Machine-learning estimates, not calculations

Crystal; Symmetry; System; Theory; Remark; Result
wurtzite GaN; P63mc; interstitial Be next to interstitial vanadium (V, which isn't a vacancy); surrogate HSE06; shallow levels aren't counted; (4+/3+) defect level below the bottom of the conduction band 1.88 eV
cubic diamond (carbon); -; Sr_{C}–C_{i}; ML-HSE06; shallow levels aren't counted; (2+/+) defect level above the top of the valence band 1.61 eV
β-Si3N4; P63/m; Fe on Si's site next to Sc on Si's site; ML-estimated HSE06; -; Eb (positive = bound) for Fe_{Si}²⁻ + Sc_{Si}⁻ → (Fe_{Si}–Sc_{Si})³⁻ -1.02 eV
SiC; F-43m; N migration by the interstitial mechanism, 3C, charge +2; surrogate r2SCAN; -; migration barrier 2.46 eV
monoclinic HfO2; P21/c; P on Hf's site next to interstitial N; surrogate HSE06; -; Eb (positive = bound) for Fermi level at the host's own trapped hole's level 1.62 eV
zinc(II) oxide (ZnO); -; Li_{i}–Ni_{i}; estimated HSE06; shallow levels aren't counted; (3+/2+) defect level above the top of the valence band 0.44 eV
alpha-quartz SiO2; P3221; Be on Si's site next to S on O's site; estimated HSE06; -; Eb (positive = bound) for Be_{Si}⁻ + S_{O}⁰ → (Be_{Si}–S_{O})⁻ 2.33 eV
gallium antimonide (GaSb); -; Cl_{i}–Ni_{i}; ML-predicted HSE06; -; Eb (positive = bound) for Cl_{i}⁺ + Ni_{i}⁰ → (Cl_{i}–Ni_{i})⁺ 0.21 eV
zircon-type ZrSiO4; -; Mo_{Zr}–W_{Zr}; ML-predicted HSE06; -; Eb (positive = bound) for Mo_{Zr}⁺ + W_{Zr}⁺ → (Mo_{Zr}–W_{Zr})²⁺ -0.08 eV
gallium(III) arsenide (GaAs); -; F_{As}–Te_{As}; ML-HSE06; -; Eb (positive = bound) for EF = Ev + Eg/2 0.43 eV
2H-molybdenum disulphide; -; Nb_{Mo}–Ni_{i}; ML-HSE06; -; Eb (positive = bound) for Nb_{Mo}⁻ + Ni_{i}⁺ → (Nb_{Mo}–Ni_{i})⁰ 0.54 eV
indium(III) phosphide (InP); -; Ga_{P}–Se_{P}; estimated HSE06; -; Eb (positive = bound) for n-type limit, EF = Ec 0.53 eV